Estimates for ideal, clean interfaces

{"formula": "tetragonal Pd₄Se(110)/cubic LaRu₂(110) interface", "xc": "ML-r²SCAN+rVV10", "work of separation [J/m²]": 4}
{"formula": "Im-3m W(100) on I4/mcm CoSn2(100)", "xc": "ML-r²SCAN+rVV10", "work of separation [J/m²]": 3.3}
{"formula": "orthorhombic Ge₂ON₂(110)/orthorhombic Bi₂SiO₅(100) interface", "xc": "ML-r²SCAN+rVV10", "work of separation [J/m²]": 2.2}
{"formula": "delafossite PtCoO₂(0001)/cubic Fe(110) interface", "xc": "ML-r²SCAN+rVV10", "work of separation [J/m²]": 5.9}